{"compound": "Ge4LiN9Na2Si2", "space_group": "Cmc21", "method": "ML-HSE06 hybrid DFT", "predicted band gap with SOC [eV]": 4.26}
{"compound": "Ag4Cl7Hg", "space_group": "P-1", "method": "ML-HSE06 hybrid DFT", "predicted band gap with SOC [eV]": 0.26}